ML-r²SCAN+rVV10 gives Au(001) deposited on niobium monoxide-structured NbO(110) an interfacial separation of 2.0 angstrom.

ML-r2SCAN predicts that ordered Mg0.5Zn0.5Ga (No. 63) has a Re εr at 633 nm wavelength of -17.